Estimates for ideal, clean interfaces

According to ML-r2SCAN+rVV10, a Ca4Bi2O(001) [I4/mmm]/RbBr(110) [Fm-3m] junction has an ideal work of separation of 0.3 J/m2. According to ML-r2SCAN+rVV10, a Ni3N(11-21) [P6_322]/Ru(10-11) [P6_3/mmc] junction has an ideal work of separation of 5.2 J/m2. According to ML-r2SCAN+rVV10, Pm-3m K3OI(100) on Cmc21 Ca3Ti2O7(100) has an ideal work of separation of 1.1 J/m2. According to ML-r2SCAN+rVV10, a Sb(0001) [R-3m]/HfN(100) [Fm-3m] junction has an ideal work of separation of 1.1 J/m2. At the ML-r2SCAN+rVV10 level, an YB2(11-20) [P6/mmm]/MgAl2O4(110) [Fd-3m] junction (remark: this method failed a lab check: work of separation) shows an ideal work of separation of 2.6 J/m2. According to ML-r2SCAN+rVV10, Pm-3m TiRu(111) on Pm-3m TbHg(111) has an ideal work of separation of 3.6 J/m2. According to ML-r2SCAN+rVV10, a BaNb4O6(100) [P4/mmm]/Ba2ZnN2(001) [I4/mmm] junction (remark: this method failed a lab check: work of separation) has an ideal work of separation of 2.8 J/m2. At the ML-r2SCAN+rVV10 level, a CrB4(101) [Pnnm]/Mo(111) [Im-3m] junction shows an ideal work of separation of 4.4 J/m2. At the ML-r2SCAN+rVV10 level, a GdTaO4(11-1) [P2/c]/Na2HgO2(001) [I4/mmm] junction shows an ideal work of separation of 0.6 J/m2. According to ML-r2SCAN+rVV10, a MoP(10-10) [P-6m2]/TbAs(100) [Fm-3m] junction has an ideal work of separation of 1.3 J/m2. At the ML-r2SCAN+rVV10 level, an YbHg(110) [Pm-3m]/Co2FeAl(110) [Fm-3m] junction shows an ideal work of separation of 2.4 J/m2. At the ML-r2SCAN+rVV10 level, a ZrN(100) [Fm-3m]/Si(110) [Fd-3m] junction (remark: this method failed a lab check: work of separation) shows an ideal work of separation of 2.1 J/m2.